ScHCl in bilayer form by ML-r²SCAN+rVV10 (remark: this method failed a lab check) => work of adhesion 0.232 J/m²
bilayer Nb3RhSe8 by ML-r²SCAN+rVV10 (remark: this method failed a lab check) => work of adhesion 0.356 J/m²
InTeBr in bilayer form by ML-r²SCAN+rVV10 (remark: this method failed a lab check) => work of adhesion 0.203 J/m²
bilayer TaCoS4 by ML-r²SCAN+rVV10 (remark: this method failed a lab check) => work of adhesion 0.335 J/m²
I2Te2Se in bilayer form by ML-r²SCAN+rVV10 (remark: this method failed a lab check) => work of adhesion 0.275 J/m²
GaGeTe in bilayer form by ML-r²SCAN+rVV10 (remark: this method failed a lab check) => work of adhesion 0.251 J/m²
FeI2 in bilayer form by ML-r²SCAN+rVV10 (remark: this method failed a lab check) => work of adhesion 0.216 J/m²
bilayer TaCl2 by ML-r²SCAN+rVV10 (remark: this method failed a lab check) => work of adhesion 0.241 J/m²
GeTe in bilayer form by ML-r²SCAN+rVV10 (remark: this method failed a lab check) => work of adhesion 0.343 J/m²
bilayer NaNH3Br by ML-r²SCAN+rVV10 (remark: this method failed a lab check) => work of adhesion 0.310 J/m²
NiSe3 in bilayer form by ML-r²SCAN+rVV10 (remark: this method failed a lab check) => work of adhesion 0.446 J/m²
NiPS3 in bilayer form by ML-r²SCAN+rVV10 (remark: this method failed a lab check) => work of adhesion 0.276 J/m²
YI3 in bilayer form by ML-r²SCAN+rVV10 (remark: this method failed a lab check) => work of adhesion 0.171 J/m²
NbPdTe5 in bilayer form by ML-r²SCAN+rVV10 (remark: this method failed a lab check) => work of adhesion 0.357 J/m²
NbCoS4 in bilayer form by ML-r²SCAN+rVV10 (remark: this method failed a lab check) => work of adhesion 0.347 J/m²
bilayer NbS3 by ML-r²SCAN+rVV10 (remark: this method failed a lab check) => work of adhesion 0.337 J/m²
bilayer Nb2AgSe4 by ML-r²SCAN+rVV10 (remark: this method failed a lab check) => work of adhesion 0.413 J/m²
bilayer RuPS3 by ML-r²SCAN+rVV10 (remark: this method failed a lab check) => work of adhesion 0.305 J/m²
CoNbS4 in bilayer form by ML-r²SCAN+rVV10 (remark: this method failed a lab check) => work of adhesion 0.343 J/m²
NbOCl2 in bilayer form by ML-r²SCAN+rVV10 (remark: this method failed a lab check) => work of adhesion 0.218 J/m²
Mg2O in bilayer form by ML-r²SCAN+rVV10 (remark: this method failed a lab check) => work of adhesion 0.410 J/m²
BiBr3 in bilayer form by ML-r²SCAN+rVV10 (remark: this method failed a lab check) => work of adhesion 0.179 J/m²
As2O3 in bilayer form by ML-r²SCAN+rVV10 (remark: this method failed a lab check) => work of adhesion 0.285 J/m²